# Neural-network predictions for known or invented materials (not first-principles results)

ML-r2SCAN run on RhCd12As23 (P1), (-111) surface finished: E_surf = 0.5 J/m^2